Estimates from a network trained on simulations for real and hypothetical materials:

Compound  Space group  Theory  Result
Na3LaGe3As4O19  #2  ML-r2SCAN  hole mass 7.3 m_e
LiZn(HPO4)(H2PO4)·H2O  #2  ML-r2SCAN  hole mass 11.8 m_e
MgV2Cd16Te7O43  #15  ML-r2SCAN  hole mass 7.0 m_e
K2MgH3  C2/c  ML-r2SCAN  hole mass 2.41 m_e
Li3InF6  #14  ML-r2SCAN+rVV10, averaged at 300 K  mean hole mass 9.8 mₑ
ordered Ba0.5Sr0.5Cu2V2O8  #1  ML-r2SCAN+U  hole mass 13.2 m_e
NdPO4  I41/amd  ML-r2SCAN  hole mass 2.99 m_e
H24C31NClO5  #12  ML-r2SCAN+rVV10  hole mass 10.4 m_e